Estimated by a model fitted to DFT

- monoclinic HfO2, B on Hf's site next to S on O's site: ML-HSE06 (remark: shallow levels aren't counted) E(-2/-3) − E_VBM 5.53 eV
- α-Al2O3, complex of Sn at an Al site and a H_i interstitial: estimated HSE06 (remark: shallow levels aren't counted) 0/-1 thermodynamic level (from VBM) 6.48 eV
- monoclinic ZrO2, complex of substitutional Ta on the Zr site and Ti on the Zr sublattice at nearest-neighbour separation: estimated HSE06 (remark: shallow levels aren't counted) +2/+1 thermodynamic level (from VBM) 0.21 eV
- alpha-quartz SiO2 [P3221], nearest-neighbour pair of the F interstitial and a vacancy on the Si sublattice: ML-HSE06 (remark: shallow levels aren't counted) energy of the 0/-1 transition above the valence band top 2.59 eV